Estimates from a network trained on simulations for known or invented materials (not first-principles results):

When Ca24Ti8Al8CoSn3 (C2/m) is calculated with ML-r²SCAN, the bare plasma frequency ω_pl is 1.1 eV.
When nitrogen in gold at 700 K is calculated with ML-r²SCAN, the segregation free energy at grain boundaries (ΔF_seg) is -0.3 eV.
When S_O in lanthanum oxysulfide (P-3m1) (at the allowed chemical potentials that minimize its formation energy) is calculated with ML-r2SCAN with HSE06 band edges (remark: further charges may be stable), the ΔH_f (E_F = E_VBM + E_g/2) is 1.5 eV.
We ran ML-r2SCAN+rVV10 with HSE06 band edges on tetragonal YSi2(001) on half-Heusler HfPtSn(110) (remark: this method failed a lab check) and found that its n-type Schottky barrier is 0.6 eV.
We ran ML-r²SCAN on Zn0.58Ga0.28Sn0.14O1.28 glass (remark: a learned potential made the glass) and found that its static dielectric constant is 13.
When ZnInPTe (R3m) is calculated with ML-r²SCAN, the clamped-ion permittivity ε_∞ computed with the r2SCAN functional is 9.
When P0.57Ba0.43O1.855 glass is calculated with ML-r2SCAN with HSE06's shift (remark: a learned potential made the glass; this method failed a lab check), the predicted optical band gap (Tauc) is 6.5 eV.
When Na2O(110) covered by Pd(001) is calculated with ML-r2SCAN+rVV10 with HSE06 band edges, the n-type Schottky barrier is 1.4 eV.
We ran ML-r²SCAN on the (Ge_Pd + Pd_Ge) defect complex in Pd5Ge3 (palladium germanide) (C2/c) (charge: 0) and found that its formation energy of a pair of neighbouring anti-site defects is 1.6 eV.
When K3Ca2NbO6 (potassium calcium niobium oxide) (Fddd) is calculated with ML-r²SCAN, the clamped-ion permittivity ε_∞ computed with the r2SCAN functional is 3.4.
We ran ML-r2SCAN+rVV10 with HSE06 band edges on Ta3AlC2(0001) on B6P(10-11) (remark: this method failed a lab check) and found that its n-type Schottky barrier is 1.2 eV.
We ran ML-r²SCAN on NaCa2BiO4 (sodium calcium bismuth oxide) (Pmn2_1) and found that its hole mass is 1.6 mₑ.
We ran ML-r²SCAN on the BaSi–SiGe(100) interface and found that its interface energy is 0.2 J/m^2.
We ran ML-r2SCAN+rVV10 on Al0.47La0.33Si0.2O1.6 glass (remark: a learned potential made the glass) and found that its density (d) is 4.2 g/cc.
When amorphous Si84Y16 oxynitride with 77% N is calculated with ML-r2SCAN+rVV10 (remark: a learned potential made the glass), the density (d) is 3.4 g/cc.
When the BaGe0.75Zr0.25O3/LaScO3 interface on a (001) Ba0.5Sr0.5Sn0.25Ge0.75O3 substrate is calculated with an ML model of a dielectric-dependent hybrid with spin–orbit coupling (remark: this method failed a lab check), the CBO (LaScO3 − BaZr0.25Ge0.75O3) is 2.4 eV.
When La8NiCu2 (C2/m) is calculated with ML-r²SCAN, the predicted electronic band gap is 0.0 eV.
We ran ML-r2SCAN, quasi-harmonic to first order on Ba2La2ZrO8 (barium lanthanum zirconium oxide) (Cmcm) and found that its mean linear thermal expansion coefficient at 300 K from r2SCAN is 11 ppm/K.
We ran ML-r²SCAN on the (201) facet of HfRuSi (hafnium ruthenium silicide) (Pnma) and found that its E_surf is 2.4 J/m^2.
We ran ML-r2SCAN+U on YTiO3 (P21) and found that its CBM effective mass is 4 mₑ.
We ran ML-r2SCAN+rVV10 on the (100) TlLaTeS surface (F-43m) and found that its valence band maximum below the vacuum level is 4.6 eV.
We ran ML-r2SCAN+rVV10 on amorphous Ta38Ge35Si27 oxynitride with 11% N (remark: a learned potential made the glass) and found that its density (d) is 5.2 g/cc.
We ran ML-r²SCAN on Hf3C2Te2 (R-3m) and found that its bulk modulus B is 50 GPa.
When Mg3SSe2 (Cc) is calculated with ML-r2SCAN+rVV10, the bulk modulus B is 54 GPa.
When an In(110)/NdNbO4(110) stack is calculated with ML-r2SCAN+rVV10 (remark: this method failed a lab check), the W_sep is 0.6 J/m^2.
When Cs2MoO2Se2 (P2_1/c) is calculated with ML-r2SCAN+rVV10, the rigidity modulus is 7 GPa.
We ran ML-r2SCAN+rVV10 on C2H8Co3N10S2 (P2_1/c) and found that its CBM effective mass is 12 mₑ.
When amorphous As57Y33Ti10 oxynitride with 18% N is calculated with an ML model of a learned potential, the mass per unit volume is 4.5 g/cc.
When Sc2HfAcN4 (scandium hafnium actinium nitride) (P2/m) is calculated with ML-r²SCAN, the bulk modulus B is 189 GPa.
When Vac_O (q = 0) in gallia (R-3c) (O-rich regime) is calculated with ML-r2SCAN+U, the formation energy is 5.3 eV.
When the (017) Cs2In2Sb2Cl surface (Immm) is calculated with ML-r2SCAN+rVV10, the work function φ is 3.4 eV.
We ran ML-r2SCAN+rVV10 on C9H13Cl2N3O4PtS (P-1) and found that its static ε_r is 4.4.